# Output of a DFT surrogate for materials that may not exist (not calculations)

With ML-r²SCAN, we obtain for ScCu2PdGe (space group P4/nmm) a plasma energy of 4.66 eV.

With ML-r²SCAN, we obtain for LiMnSe2 (space group No. 162) an average linear thermal expansivity at room temperature of 23.6 ppm/°C.

Calculations on CaMgSeS (space group No. 36) with ML-r²SCAN yield a static εr of 9.9.

Calculations on Pa2AmO7 (space group No. 166) with ML-r2SCAN+rVV10 yield an electron effective mass of 6.8 m0.